According to ML-r²SCAN, Sr3ZnGaSnF15 (P-1) has a hole effective mass mh* of 12.9 m_e.
According to ML-r2SCAN+U, iron aluminum fluoride (FeAl2F9) (P-3m1) has a hole effective mass mh* of 5.4 m_e.
At the ML-r2SCAN+rVV10 level, TlIn4S5Br (Pmn2_1) shows a hole effective mass mh* of 1.12 m_e.
According to ML-r2SCAN+rVV10, beryllium zinc telluride (BeZnTe2) (R3m) has a hole effective mass mh* of 0.46 m_e.
At the ML-r2SCAN+rVV10, averaged at 300 K level, potassium yttrium vanadium oxide (K3YV2O8) (Ibam) shows an average hole effective mass of 4.1 m_e.
According to ML-r2SCAN, without spin-orbit coupling, averaged at 300 K, over all directions, double perovskite Ba2ZnMoO6 has an average hole effective mass of 1.88 m_e.
According to ML-r²SCAN, Li3RhO4 (C2/m) has a hole effective mass mh* of 4.7 m_e.
At the ML-r²SCAN level, potassium lithium magnesium hydride (K3LiMg2H8) (P-3m1) shows a hole effective mass mh* of 1.94 m_e.
At the ML-r2SCAN+rVV10 level, cesium lithium niobium sulfide (Cs2LiNbS4) (P-1) shows a hole effective mass mh* of 3.13 m_e.
According to ML-r2SCAN+U+rVV10, K4In2Ge3H14 (R-3m) has a hole effective mass mh* of 1.12 m_e.
At the ML-r²SCAN level, cesium cobalt selenide (CsCo3Se5) (C2/m) shows a hole effective mass mh* of 1.29 m_e.
At the ML-r²SCAN level, YCrO4Cl (C2/m) shows a hole effective mass mh* of 2.19 m_e.